Machine-learning estimates, not calculations

wurtzite ZnO, F on O's site next to interstitial Mn by ML-predicted HSE06 (remark: shallow levels aren't counted) => position of the +4/+3 level above the VBM 0.14 eV
orthorhombic Si2N2O, Y replacing a Si atom beside Si substituting for O by ML-estimated HSE06 => energy released by the reaction Si_O(-2) + Y_Si(-1) → Si_O–Y_Si(-3) -0.9 eV